Estimates from a network trained on simulations for real and hypothetical materials (not simulated directly).

ML-r²SCAN+rVV10 predicts that P10F10N2 [P21, #4] has an E_coh of 4.03 eV atom⁻¹.

ML-DFT-r2SCAN predicts that Zr9Mn3Zn4Si2C6N8 [P3, #143] has an E_coh of 6.04 eV atom⁻¹.